According to ML-r²SCAN, rhombohedral La2MnPd4Sb (R-3m, No. 166) has a B/G ratio of 4.2.
According to ML-r²SCAN, triclinic Hf2Zr3Sc5Al3Rh2 (P1, No. 1) has an absorptive part of the interband relative permittivity at 1.5 eV of 27.
At the ML-r²SCAN level, monoclinic YSc4Zn3Au15 (P2, No. 3) shows an elastic constant C12 of 108 GPa.
At the ML-r²SCAN level, YAlZn2Pt6 (Immm) shows an Im(ε) at 633 nm of 23.